Estimated by a model fitted to DFT

Fm-3m AgCl(100) on F-43m ZnS(110) / ML-r²SCAN+rVV10 / separation work: 0.5 J/m²
P63/mcm Zr5Ge3(0001) on Pm-3m CoAl(100) / ML-r²SCAN+rVV10 / separation work: 4.8 J/m²